Estimates, from a fitted model

Columns: ML-estimated formation enthalpy [eV/atom]; ML-estimated bulk modulus [GPa]; ML-estimated Debye temperature [K]; ML-estimated thermal conductivity [W/m·K]; ML-estimated highest optical mode frequency [cm⁻¹]
N0.6B0.4: -0.72 35 581 33.9 1831
Ga7Lu3: -0.57 80 273 22.3 236
cesium dysprosium chloride (Cs₃Dy₂Cl₉): -2.6 18 166 0.70 281
La3InBr9Cl3: -2.2 29 171 0.56 238
hafnium germanide (HfGe₃): -0.43 110 356 21.9 236
zirconium cobalt germanide (ZrCoGe): -0.76 160 407 7.1 300
tetragonal manganese selenide (Mn₃Se₄) (P4₂/mbc, tetragonal): -0.67 37 219 1.58 230
Sr2MoH2O5F2: -2.6 53 325 1.63 2091